Estimates from a network trained on simulations for materials that may not exist

Formula; Theory; Result
P63/mmc SrAgP(0001) on C2/m Zn2V2O7(110); ML-r²SCAN+rVV10 with HSE06 band edges; CBO (SrAgP − Zn₂V₂O₇) 0.76 eV
I-42d ZnSnAs2(100) on P42/mnm NiF2(100), fit 3; ML-r²SCAN+rVV10 with HSE06 band edges; CBO (ZnSnAs₂ − NiF₂) -1.97 eV
tetragonal SnO(001)/cubic LiBr(100) interface; ML-r²SCAN+rVV10 with HSE06 band edges; CBO (SnO − LiBr) -3.27 eV
GaSe(0001) (P6₃/mmc)/tetragonal MgF₂(110) interface; ML-r²SCAN+rVV10 with HSE06 band edges; CBO (GaSe − MgF₂) -2.05 eV